tetragonal Li4AsF (space group I4_1/a)
functional: ML-DFT (r2SCAN)
static dielectric constant κ: 14.1